Note: every value here is a machine-learned estimate of the named method's result; none was calculated or measured. Some random noise has been added.

In the case of RuAl(110) on TiC(001) (rock salt structure) with S at 12.1 atoms per nm² trapped beneath the film (remark: this method has passed no lab check, and failed one on pairs that react), the relaxed film-substrate work of separation from ML-estimated r2SCAN+rVV10 is 1.2 J/m².
Density functional theory with ML-estimated r2SCAN+rVV10 puts the relaxed work of separation (impurity left on the energetically preferred surface) for the NiAl(110)-on-TiB(101) (FeB structure) interface carrying Cl at an areal density of 5.8 nm^-2 (remark: this method has passed no lab check, and failed one on pairs that react) at about 0.33 J/m².
If you need the relaxed interfacial work of separation for a film of Sn(100) on CuAl2-type Ni2B(101) with a sheet density of 1.0e15 F atoms per cm² at the interface (remark: not checked against measurements), ML-estimated r2SCAN gives 1.18 J/m².
Within the ML-estimated r2SCAN approximation, the film-substrate work of separation (including relaxation, with the impurity remaining on the surface where it is more stable) for Nb(110) on polar orthorhombic hafnia-type HfO2(210) with F at 11.4 atoms per nm² between them (remark: not checked against measurements) takes the value 0.79 J/m².
We report the ML-estimated r2SCAN+rVV10 relaxed separation energy per unit area for Cr(110) on Ta2O5(111) (B-type pentoxide structure) with 1.0e15 N atoms per square centimetre between them (remark: this method failed a lab check: a work of adhesion's change between two substrates) as about 1.0 J/m².
When a film of Rh(111) on K2NiF4-type Sr2TiO4(001) with H at a dose of 6.0e14 cm^-2 at the interface (remark: this method failed a lab check: a work of adhesion's change between two substrates) is treated with ML-estimated r2SCAN+rVV10, the relaxed separation work is 1.3 J/m2.
If you need the relaxed work of separation (cost per unit area of detaching the film, with the impurity on the more favourable face) for CaO(001) (rock salt structure) coated with Fe(110), with O impurities at 1.2e15 cm⁻² at the boundary (remark: this method failed a lab check: a work of adhesion's change between two substrates), ML-estimated r2SCAN+rVV10 gives about 0.7 J/m2.
[ML-estimated r2SCAN+rVV10] The relaxed work of separation (cost per unit area of detaching the film, with the impurity on the more favourable face) for SnO2(101) (rutile structure) covered first with an amount of F equivalent to 2/3 ML and then with Sn(100) (remark: this method failed a lab check: a work of adhesion's change between two substrates) is about 2.0 J/m2.
This section concerns Ni(001) on rock salt-type TiN(001) with a sheet density of 1.2e15 B atoms per cm² trapped beneath the film (remark: this method has passed no lab check, and failed one on pairs that react), whose impurity-modified work of separation in ML-estimated r2SCAN+rVV10 is 2.73 J/m2.
We consider the NiAl(110)-on-rutile-type MgF2(110) interface carrying Ti at an areal density of 5.1 nm^-2 (remark: not checked against measurements), for which the ML-estimated r2SCAN relaxed film-substrate work of separation is 0.75 J/m2.
In the case of Sn(100) deposited over N at 1 monolayer coverage on TiSi2(001) (C54 structure) (remark: not checked against measurements), the relaxed interfacial work of separation from ML-estimated r2SCAN is 0.2 J/m².
This section concerns rock salt-type TaN(110) covered first with Cr at a dose of 1.3e15 cm^-2 and then with Pb(001) (remark: not checked against measurements), whose relaxed work of separation (impurity left on the energetically preferred surface) in ML-estimated r2SCAN is 1.93 J/m2.
The ML-estimated r2SCAN value of the relaxed work of separation (impurity left on the energetically preferred surface) for CaZrO3(001) (orthorhombic perovskite structure) covered first with B at a dose of 1.3e15 cm^-2 and then with TiAl(101) (remark: not checked against measurements) is about 1.5 J/m².
Evaluating the separation energy per unit area (after relaxation, impurity kept on the side that minimizes the energy) for La(111) bonded to Al-ended 312 MAX-type Ti3AlC2(0001) with 12.3 atoms of F per square nanometre in between (remark: not checked against measurements) with ML-estimated r2SCAN gives about 0.38 J/m2.
ML-estimated r2SCAN predicts the relaxed work of separation (cost per unit area of detaching the film, with the impurity on the more favourable face) for the NiAl(110)/fluorite-type NiSi2(110) interface with a sheet density of 9.8e14 Al atoms per cm² (remark: not checked against measurements) to be about 2.2 J/m2.
The ML-estimated r2SCAN+rVV10 value of the separation energy per unit area (after relaxation, impurity kept on the side that minimizes the energy) for the interface between Cu(001) and Ti-ended TiB2(0001) (aluminium diboride structure) containing 11.4 atoms/nm² of P (remark: this method has passed no lab check, and failed one on pairs that react) is about 2.3 J/m2.
Q: What is the ML-estimated r2SCAN work of separation for Re(0001) on AlN(11-20) (wurtzite structure) with H at 0.38 monolayer coverage between them (remark: not checked against measurements)? A: about 1.58 J/m².
Method: ML-estimated r2SCAN; property: separation energy per unit area (after relaxation, impurity kept on the side that minimizes the energy); structure: the Au(111)/Ta-ended ε-Fe2N-type Ta2N(0001) interface with S at a dose of 5.2e14 cm^-2 (remark: not checked against measurements); value: 0.5 J/m2.
